Estimates for ideal, clean interfaces

Task: estimate the ML-r2SCAN+rVV10 result for R-3m RbLaSe$_2$(0001) deposited on R-3m NaYS$_2$(0001).
Answer: separation work 0.79 J/m2

Task: estimate the ML-r2SCAN+rVV10 result for the Au(001)/ζ-Fe2N-type Mo$_2$C(110) interface (remark: this method has passed no lab check, and failed one on pairs that react).
Answer: ideal work of separation (W$_{sep}$) 3.32 J/m2

Task: estimate the ML-r2SCAN+rVV10 result for Cmcm ZrSi2(010) on Pm-3m FeNi3(100).
Answer: separation work 6.19 J/m2

Task: estimate the ML-r2SCAN+rVV10 result for P63/mmc Ta3AlC2(0001) on F-43m ZnSe(111)A (remark: this method failed a lab check: work of separation).
Answer: separation work 2 J/m2

Task: estimate the ML-r2SCAN+rVV10 result for Fm-3m Au(100) on R-3m Bi(01-12).
Answer: separation work 1.6 J/m2

Q: What does ML-r2SCAN+rVV10 give for Pnma Nb2C(100) on P63/mmc Ti(10-11)?
A: The separation work is 4.37 J/m2.

Q: What does ML-r2SCAN+rVV10 give for I4/mmm WSi$_2$(001) deposited on Fm-3m Ag(110)?
A: The separation work is 2.26 J/m2.

Q: What does ML-r2SCAN+rVV10 give for Pm-3m YAg(110) deposited on Fm-3m Pb(111)?
A: The separation work is 1.65 J/m2.

Task: estimate the ML-r2SCAN+rVV10 result for P4/mbm Nb3B2(110) on Fm-3m HoN(100) (remark: this method failed a lab check: work of separation).
Answer: separation work 2.76 J/m2

Q: What does ML-r2SCAN+rVV10 give for P6$_3$/mcm Hf$_5$Ge$_3$(10-10) deposited on P4/nmm BiOI(001) (remark: this method failed a lab check: work of separation)?
A: The separation work is 1.05 J/m2.

Task: estimate the ML-r2SCAN+rVV10 result for P6$_3$/mmc SrIn$_2$P$_2$(0001) deposited on Fm-3m SrF$_2$(111).
Answer: separation work 0.36 J/m2

Task: estimate the ML-r2SCAN+rVV10 result for Pbam Bi$_2$Al$_4$O$_9$(100) deposited on F-43m AlAs(110).
Answer: separation work 1.44 J/m2